Estimated by a model fitted to DFT

We ran surrogate r2SCAN+rVV10 on a tetragonal TaO₂ (101)/cubic ScNi₂ (111) stack and found that its work per unit area to separate the interface into two free surfaces is 3.05 J m-2.
We ran surrogate r2SCAN+rVV10 on a cubic NbN (100)/rhombohedral Sb (0001) stack and found that its work per unit area to separate the interface into two free surfaces is 0.8 J m-2.
We ran surrogate r2SCAN+rVV10 on Pnnm PtGe2(010) on Fm-3m Mg2Si(110) (remark: this method failed a lab check: work of separation) and found that its work per unit area to separate the interface into two free surfaces is 1.71 J m-2.
When Im-3m Mo(110) on F-43m LiZnP(110) is calculated with surrogate r2SCAN+rVV10 (remark: this method failed a lab check: work of separation), the work per unit area to separate the interface into two free surfaces is 2.59 J m-2.
We ran surrogate r2SCAN+rVV10 on an orthorhombic Cu₃Al (001)/orthorhombic Sr₂Sn (001) stack (remark: this method failed a lab check: work of separation) and found that its work per unit area to separate the interface into two free surfaces is 1.63 J m-2.
When an orthorhombic ZrGe₂ (001)/tetragonal Tb₂O₂Te (102) stack is calculated with surrogate r2SCAN+rVV10 (remark: this method failed a lab check: work of separation), the work per unit area to separate the interface into two free surfaces is 1.15 J m-2.
We ran surrogate r2SCAN+rVV10 on an orthorhombic AlO₂H (100)/cubic LiF (100) stack and found that its work per unit area to separate the interface into two free surfaces is 0.42 J m-2.
When a cubic Au (111)/tetragonal VNi₃ (112) stack is calculated with surrogate r2SCAN+rVV10, the work per unit area to separate the interface into two free surfaces is 3.36 J m-2.